A fitted model's guesses for materials that may not exist (not first-principles results):

ML-HSE06 with spin–orbit coupling run on junction between AlAs0.4375Sb0.5625 and In0.5Al0.5As0.5Sb0.5 on InP0.5625Sb0.4375(001) (remark: this method failed a lab check) finished: electron barrier from the first layer into the second = -0.20 eV